About these data: all values are estimated by a machine-learned model of the named method and are neither calculated nor measured. Some random noise has been added.

With ML-predicted r2SCAN, the dopant segregation energy (positive if the dopant prefers the semiconductor interior to every interface site) for Se occupying one Si site at the Si(001) face beneath a layer of GdSi2 (remark: an idealized interface) is -2.7 eV.
For C substituting for Si sitting between the NbAl3 film and the Si(111) surface (remark: an idealized interface), we find the ML-predicted r2SCAN interface segregation energy (referenced to the dopant inside the semiconductor, negative if the best interface site attracts it) to be about -0.7 eV.
Q: What is the ML-predicted r2SCAN best-site segregation energy for the Al (fcc)/Si(110) heterointerface hosting one P atom in place of a host Si atom (remark: an idealized interface)? A: about -1.19 eV.
The value we adopt for the ML-predicted r2SCAN interfacial dopant segregation energy of the Pd interstitial at the boundary between Ge(001) and a film of amorphous TiO2 (remark: an idealized interface; a learned potential made the glass) is about -0.6 eV.
ML-predicted r2SCAN | an extra Pd atom between lattice sites in the interfacial region of Rh (fcc)/Si(001) (remark: an idealized interface) | interfacial segregation energy | -2.2 eV
Q: What is the ML-predicted r2SCAN solute segregation energy (energy with the dopant at its preferred interface site less that with it in the semiconductor) for Ti at an interstitial site sitting between the NbS (relaxed from COD 1539266) film and the Si(001) surface (remark: an idealized interface)? A: -1.8 eV.
The ML-predicted r2SCAN segregation energy (negative when the best interface site is more stable than a site inside the semiconductor) for one Al atom in an interstitial position placed at the CoSi2-on-SiGe(001) interface (remark: an idealized interface) is -2.79 eV.
For the energy of segregation (dopant at the optimal interface site minus dopant in the semiconductor) of Ga on a host lattice site at the buried interface of Er3Si5-covered Ge(001) (remark: an idealized interface), ML-predicted r2SCAN yields -0.9 eV.
Based on ML-predicted r2SCAN, the dopant segregation energy (positive if the dopant prefers the semiconductor interior to every interface site) for Fe at an interstitial site at the interface of Hf5Ge3 (Mn5Si3 type) on Si(001) (remark: an idealized interface) is estimated at about -2.7 eV.
The ML-predicted r2SCAN value of the segregation energy (minimum dopant energy over interface sites minus its energy within the semiconductor) for the Na_i defect at the interface between TaSi2 and Ge(110) (remark: an idealized interface) is -1.74 eV.
Turning to an interface between Al (fcc) and Si(110) containing one Nb atom in an interstitial position (remark: an idealized interface), the ML-predicted r2SCAN segregation energy (final minus initial energy as the dopant leaves the semiconductor interior for the best interface site) amounts to -2.4 eV.
For the PdCoO2/Si(111) heterointerface hosting an extra Mo atom between lattice sites (remark: an idealized interface), the ML-predicted r2SCAN best-site segregation energy is -0.7 eV.
For the Li_i defect where LaZn meets SiGe(110) (remark: an idealized interface), ML-predicted r2SCAN gives the bulk-to-interface segregation energy as -0.1 eV.
The predicted interfacial segregation energy for the NiP/Si(110) heterointerface hosting Be at a site normally held by Si (remark: an idealized interface), using ML-predicted r2SCAN, is -2.0 eV.
System: an interface between TiGe2 (C54) and Si(111) containing interstitial Ag (remark: an idealized interface); functional: ML-predicted r2SCAN; segregation energy (minimum dopant energy over interface sites minus its energy within the semiconductor): about -2.6 eV.
The ML-predicted r2SCAN value of the dopant segregation energy (best interface site relative to the semiconductor interior, negative if the interface is preferred) for a substitutional Ge atom in the interfacial region of Cd (hcp)/Si(111) (remark: an idealized interface) is -0.4 eV.
